Ti3CrO3N3 (R3, rhombohedral), (11-20)-oriented surface by ML-r2SCAN meta-GGA → ionization potential (IP) 5.34 eV
Pt7PuSr8Se24 (I4_1/acd, tetragonal), (112)-oriented surface by ML-r2SCAN+rVV10 → ionization potential (IP) 4.87 eV
PO2F (P2_12_12_1, orthorhombic), (001)-oriented surface by ML-r2SCAN+rVV10 → ionization potential (IP) 9.35 eV
Cd4NaP3 (R-3m, rhombohedral), (10-17)-oriented surface by ML-r2SCAN+rVV10 → ionization potential (IP) 4.08 eV
Cd2(CH2O2N)(AsO3) (Ama2, orthorhombic), (010)-oriented surface by ML-r2SCAN meta-GGA → ionization potential (IP) 6.63 eV
Sn2BaO5 (C2/c, monoclinic), (221)-oriented surface by ML-r2SCAN meta-GGA → ionization potential (IP) 5.87 eV
Sn2Ba3O8 (R-3m, rhombohedral), (01-15)-oriented surface by ML-r2SCAN+rVV10 → ionization potential (IP) 5.58 eV
Zn4TeS3 (Pmn2_1, orthorhombic), (010)-oriented surface by ML-r2SCAN+rVV10 → ionization potential (IP) 5.96 eV